ML estimates for real and hypothetical materials (not simulated directly):

SrPtNi4 in Cmcm, no. 63 by ML-r2SCAN → ΔHf -0.10 eV atom⁻¹
Ta4Ir5 in P-4m2, no. 115 by ML-r2SCAN → ΔHf -0.63 eV atom⁻¹
Cd8(NH2)3(OH)2F11 in P1 by ML-HSE06 → ΔHf -1.43 eV atom⁻¹
Hf2Ti2Sb2O11 in Pmma, no. 51 by ML-r²SCAN+U → ΔHf -2.94 eV atom⁻¹
YBiGaAlO6 in P2_1, no. 4 by ML-r2SCAN → ΔHf -2.64 eV atom⁻¹
Li5Mn7O16 in P-31m, no. 162 by ML-HSE06 → ΔHf -1.93 eV atom⁻¹
K2CaHfO4 in P2/m, no. 10 by ML-r²SCAN+rVV10 → ΔHf -2.95 eV atom⁻¹
KGdMo2O8 in P-1 by ML-r²SCAN+U → ΔHf -2.54 eV atom⁻¹